ML estimates for real and hypothetical materials (not first-principles results).

Formula & Symmetry & Case & Method & Remark & Result \\
\hline
TiRu2O6 & C2/m & (10-1) surface & ML-r²SCAN & - & workfunction 5.6 eV \\
(001) InLa₆Si₂ surface & Immm, orthorhombic & - & ML-r²SCAN & - & workfunction 2.7 eV \\
Y3RuMg2In2Sn & Amm2 & - & ML-r²SCAN & - & bare plasma frequency ωpl 2.5 eV \\
rhombohedral germanium telluride (11-20) with a lithium antimonide (110) overlayer & - & - & ML-r2SCAN+rVV10 & this method failed a lab check & work of separation per unit area 0.9 J/m^2 \\
ordered Ga₂Mg₀.₅Zn₀.₅ & P2₁/m, monoclinic & - & ML-r²SCAN & - & bare plasma frequency ωpl 7.6 eV \\
LaRu2Si6 & P-3m1 & - & ML-r²SCAN & - & bare plasma frequency ωpl 3.4 eV \\
film of ruthenium aluminide (110) on tantalum pentoxide (111) & - & - & ML-r2SCAN+rVV10 with HSE06 band edges & - & Schottky barrier height for electrons 1.1 eV \\
PdTiO₃ & R-3, rhombohedral & Pd/Ti site exchange, charge: 0 & ML-r2SCAN+rVV10 & - & formation energy of a pair of neighbouring anti-site defects 1.5 eV \\